{"formula": "film of Mg(0001) on YAlO₃(100)", "xc": "ML-r²SCAN+rVV10 with HSE06 band edges", "φ_Bn [eV]": 2.4}
{"formula": "film of Ir(001) on corundum-type Ga₂O₃(01−12)", "xc": "ML-r²SCAN+rVV10 with HSE06 band edges", "φ_Bn [eV]": 1.6}
{"formula": "Rh(111) on LiF(001) (rock salt structure)", "xc": "ML-r²SCAN+rVV10 with HSE06 band edges", "φ_Bn [eV]": 6.5}
{"formula": "film of Ta(110) on NaCl(001)", "xc": "ML-r²SCAN+rVV10 with HSE06 band edges", "φ_Bn [eV]": 2.1}
{"formula": "film of Pt(111) on quartz-type GeO₂(0001)", "xc": "ML-r²SCAN+rVV10 with HSE06 band edges", "φ_Bn [eV]": 1.2}
{"formula": "film of Bi(0001) on BaSO₄(100)", "xc": "ML-r²SCAN+rVV10 with HSE06 band edges", "φ_Bn [eV]": 3.3}
{"formula": "film of Zn(0001) on Li₂SiO₃(100)", "xc": "ML-r²SCAN+rVV10 with HSE06 band edges", "φ_Bn [eV]": 3.3}
{"formula": "film of Ba(110) on CaO(001)", "xc": "ML-r²SCAN+rVV10 with HSE06 band edges", "φ_Bn [eV]": 1.4}
{"formula": "film of Pt(111) on La₂O₃(0001)", "xc": "ML-r²SCAN+rVV10 with HSE06 band edges", "φ_Bn [eV]": 3.2}
{"formula": "film of TiAl(101) on NaTaO₃(010)", "xc": "ML-r²SCAN+rVV10 with HSE06 band edges", "φ_Bn [eV]": 0.0}
{"formula": "film of K(110) on YF₃(001)", "xc": "ML-r²SCAN+rVV10 with HSE06 band edges", "φ_Bn [eV]": 2.3}
{"formula": "film of Pb(111) on YAlO₃(001)", "xc": "ML-r²SCAN+rVV10 with HSE06 band edges", "φ_Bn [eV]": 3.4}
{"formula": "film of Cu(001) on Y₂Si₂O₇(110)", "xc": "ML-r²SCAN+rVV10 with HSE06 band edges", "φ_Bn [eV]": 2.4}
{"formula": "film of TiN(001) on Nb₂O₅(100)", "xc": "ML-r²SCAN+rVV10 with HSE06 band edges", "φ_Bn [eV]": 0.4}
{"formula": "Tl(0001) on CaO(001) (rock salt structure)", "xc": "ML-r²SCAN+rVV10 with HSE06 band edges", "φ_Bn [eV]": 2.7}
{"formula": "film of Sn(100) on CaZrO₃(001)", "xc": "ML-r²SCAN+rVV10 with HSE06 band edges", "φ_Bn [eV]": 1.7}